# Machine-learning estimates for materials that may not exist (not first-principles results)

With ML-r2SCAN+U, we obtain for Nb2O5 (diniobium pentoxide) [P4/n] a static k value of 28.5.